Estimated by a model fitted to DFT

| Crystal | Symmetry | Case | Method | Binding energy (positive if they attract) (between neutral defects) [eV] |
|---|---|---|---|---|
| orthorhombic hafnium(IV) oxide (HfO2) | Pca2_1, orthorhombic | pair made of lithium replacing hafnium and aluminum replacing hafnium | surrogate DFT-HSE06 | 1.37 |